Machine-learning estimates, not calculations

According to estimated r2SCAN+rVV10, P63/mmc K3Bi(10-11) on Pnma Ca2Si(001) has an interfacial work of separation of 0.6 J/m2.

According to estimated r2SCAN+rVV10, α-AlAsO4(10-12) with a fcc Pt(110) overlayer (remark: this method failed a lab check: work of separation) has an interfacial work of separation of 1.99 J/m2.

At the estimated r2SCAN+rVV10 level, cubic YZn(100) with a tetragonal YSi2(001) overlayer shows an interfacial work of separation of 2.79 J/m2.

According to estimated r2SCAN+rVV10, tetragonal MgF2(100) with a hexagonal TaSi2(10-11) overlayer (remark: this method failed a lab check: work of separation) has an interfacial work of separation of 0.46 J/m2.